two-layer CdSn₂O₂Cl₂; ML-r2SCAN+rVV10 (remark: this method failed a lab check); work of separation: 0.337 J/m²
bilayer MoAg2S4; ML-r2SCAN+rVV10 (remark: this method failed a lab check); work of separation: 0.247 J/m²
two-layer YGaI; ML-r2SCAN+rVV10 (remark: this method failed a lab check); work of separation: 0.236 J/m²
two-layer NbS₂I₂; ML-r2SCAN+rVV10 (remark: this method failed a lab check); work of separation: 0.225 J/m²
two-layer Pd₃S₄; ML-r2SCAN+rVV10 (remark: this method failed a lab check); work of separation: 0.487 J/m²
bilayer Sb2SeS2; ML-r2SCAN+rVV10 (remark: this method failed a lab check); work of separation: 0.287 J/m²
two-layer LaI₂; ML-r2SCAN+rVV10 (remark: this method failed a lab check); work of separation: 0.211 J/m²
two-layer CuBr₂; ML-r2SCAN+rVV10 (remark: this method failed a lab check); work of separation: 0.219 J/m²